Machine-learning estimates, not calculations

estimated HSE06 gives a complex of chlorine at a carbon site and a Li_i interstitial in 3C-SiC a reaction energy gain for Cl_C(+2) + Li_i(+1) → Cl_C–Li_i(+3) of -0.69 eV.